These calculated values have been blurred a little, so none is exact

| compound | space group | system | theory | remark | result |
|---|---|---|---|---|---|
| monoclinic hafnium(IV) oxide | P2_1/c | S_O–Sc_Hf complex | approximate HSE06 | a level of S_O–Sc_Hf may be missing | E_b (positive means attraction) for E_F at the CBM 0.18 eV |
| wurtzite gallium mononitride | P6_3mc | F_N–In_Ga complex | approximate HSE06 | - | E_b (positive means attraction) for E_F at the VBM -0.06 eV |
| wurtzite AlN | P63mc | vacancy of Al next to a vacancy of N | approximate HSE06 | v_Al can rearrange into a lower defect | E_b (positive means attraction) for (V_Al–V_N)^-2 from V_Al^-3 + V_N^+1 3.62 eV |
| zinc-blende SiGe | F-43m | As on Si's site next to interstitial F, an ordered alloy | approximate HSE06 | F_i can rearrange into a lower defect | E_b (positive means attraction) for neutral defects 1.62 eV |
| wurtzite zinc monoxide | - | migration of the Cu interstitial, singly positive | approximate r2SCAN | - | 2D migration barrier in the (0 0 1) plane 0.11 eV |
| MgO | Fm-3m | Na on Mg's site next to a vacancy of O | approximate HSE06 | - | E_b (positive means attraction) for E_F at the VBM 1.21 eV |
| alpha-quartz silicon(IV) oxide | P3_221 | B_Si–Sn_Si complex | approximate HSE06 | the host may rearrange around B_Si–Sn_Si(+1) | E_b (positive means attraction) for (B_Si–Sn_Si)^+1 from B_Si^+1 + Sn_Si^0 0.32 eV |
| indium gallium zinc oxide | P2/m | Li_Zn–F_i complex, ordered mixed crystal | approximate HSE06 | Li_Zn–F_i(+2) can rearrange into a lower defect; Li_Zn–F_i can rearrange into a lower defect | double donor level (+2/+1) above E_v 0.17 eV |
| MoS2 | P63/mmc | H migration by the interstitial mechanism, bulk 2H, charge -1 | approximate r2SCAN | - | 2D migration barrier in the (0 0 1) plane 0.42 eV |
| rhombohedral lithium metatantalate | - | migration of the Hf interstitial, net charge +4 | approximate r2SCAN | - | 2D migration barrier in the (0 0 1) plane 4.25 eV |
| alpha-Al2O3 | R-3c | Zn on Al's site next to a vacancy of Al | approximate HSE06 | Zn_Al–v_Al(0) can rearrange into a lower defect; Zn_Al–v_Al can rearrange into a lower defect | acceptor level (0/-1) below E_c 6.94 eV |
| bixbyite yttrium sesquioxide | - | vacancy-mediated Si diffusion on the Y sublattice, doubly negative | approximate r2SCAN | - | migration barrier in all three dimensions 3.16 eV |
| fluorite-type cobalt disilicide | - | migration of the B interstitial | approximate r2SCAN | The final single points moved r2SCAN's barrier by -0.30 eV, so it depends on the k-points, or on which electronic state a run finds; In r2SCAN a form with the displaced host atom further from the guest, or the host further rearranged, lies up to 0.7 eV below the lowest compact form | migration barrier in all three dimensions 2.33 eV |
| tetragonal strontium titanium trioxide | - | migration of the S interstitial, doubly positive | approximate HSE06 | - | migration barrier in all three dimensions 1.33 eV |
| diamond (carbon) | - | Ge_C–O_C complex | approximate HSE06 | - | donor level (+1/0) above E_v 2.44 eV |
| 4H-carborundum | P6_3mc | B_Si–P_C complex | approximate HSE06 | B_Si–P_C(0) can rearrange into a lower defect | E_b (positive means attraction) for neutral defects 4.34 eV |
| cubic diindium trioxide | - | Ga_In–V_O complex | approximate HSE06 | - | E_b (positive means attraction) for neutral defects 0.44 eV |
| ZnTe | F-43m | Cr migration by the interstitial mechanism, zinc-blende, charge +1, unpaired electrons: 5 | approximate r2SCAN | - | migration barrier in all three dimensions 0.47 eV |
| baddeleyite (zirconium(IV) oxide) | - | Ge_Zr–V_Zr complex | approximate HSE06 | the host may rearrange around Ge_Zr–v_Zr(0); the host may rearrange around v_Zr(0); v_Zr can rearrange into a lower defect | E_b (positive means attraction) for (Ge_Zr–V_Zr)^0 from Ge_Zr^0 + V_Zr^0 0.45 eV |
| zircon-type hafnium(IV) silicate | - | migration of the N interstitial, triply negative | approximate r2SCAN | - | E_m along [0 1 0] 1.53 eV |
| HfZrO4 | Pc | C on O's site next to W on Hf's site, an ordered alloy | approximate HSE06 | some electrons of C_O–W_Hf(-4) may be the host's own; some electrons of C_O–W_Hf(-5) may be the host's own | transition level (-4/-5) above E_v 4.9 eV |
| Sc2O3 | Ia-3 | Hf migration by the vacancy mechanism, bixbyite, on Sc's site, paired with a vacancy of Sc, charge -2 | approximate HSE06 | - | migration barrier in all three dimensions 3.1 eV |
| α-quartz germanium(IV) oxide | P3_121 | F_O–N_O complex | approximate HSE06 | the host may rearrange around F_O–N_O(+3); F_O–N_O(+3) may not be converged; F_O–N_O(+1) has rearranged away from the named sites | transition level (+3/+1) above E_v 0.61 eV |
| fcc nickel | - | vacancy-mediated Si diffusion on the Ni sublattice | approximate r2SCAN | - | migration barrier in all three dimensions 1.1 eV |